Estimated by a model fitted to DFT

According to ML-predicted DFT-r2SCAN, interstitial F (Fᵢ) diffusion in 3C-carborundum [F-43m] (+1 charge state) has a migration barrier of 2.4 eV.
At the ML-DFT-HSE06 level, Na on Al's site next to S on O's site in α-Al2O3 [R-3c] shows an association energy for (Na(Al)–S(O))⁺² formed from Na(Al)⁰ + S(O)⁺² (> 0 is attractive) of 4.1 eV.
According to surrogate DFT-HSE06, O on N's site next to Sn on B's site in BN [F-43m] has an association energy for (O(N)–Sn(B))⁺² formed from O(N)⁺¹ + Sn(B)⁺¹ (> 0 is attractive) of -0.72 eV.
According to surrogate DFT-r2SCAN, Ga migration by the vacancy mechanism in ZrO2 [P42/nmc] (tetragonal, on Zr's site, paired with a vacancy of Zr, charge -5) has a migration barrier of 2.52 eV.